crystal	functional	remark	energy of formation [eV per atom]
glassy 25.8Ta2O5·49.1MgO·25.2SiO2	ML-r2SCAN	a learned potential made the glass	-3.0
glassy Si0.8Al0.14Sc0.06O1.655N0.164	ML-r2SCAN	a learned potential made the glass	-2.8
glassy Ge11As21S68	ML-r2SCAN+D3	a learned potential made the glass	-0.1
glassy 66.7SiO2·20.7Y2O3·12.7Al2O3	ML-r2SCAN	a learned potential made the glass	-3.2
glassy Ga13Si5Sb9Se73	ML-r2SCAN+D3	a learned potential made the glass	-0.2
glassy As35Sb65	ML-r2SCAN+D3	a learned potential made the glass	0.0
glassy 37.6La2O3·36.7Al2O3·9.2Ta2O5·16.5SiO2	ML-r2SCAN	a learned potential made the glass	-3.4
amorphous Si43As18S39	ML-r2SCAN+D3	a learned potential made the glass	-0.3